Machine-learning estimates, not calculations

baddeleyite-type HfO2, Al_Hf-Cr_i complex
functional: estimated HSE06
remark: shallow levels aren't counted
transition level above valence band (0/-1): 4.16 eV

fluorite CaF2, S on F's site next to interstitial F
functional: ML-HSE06
remark: shallow levels aren't counted
location of ε(-1/-2) above the valence band edge: 5.28 eV

CdTe, diffusing In interstitials carrying total charge +1, zinc-blende
functional: surrogate r2SCAN
long-range migration barrier: 0.9 eV

rutile TiO2, 0 state of interstitial Pt
functional: estimated r2SCAN
migration barrier: 1.13 eV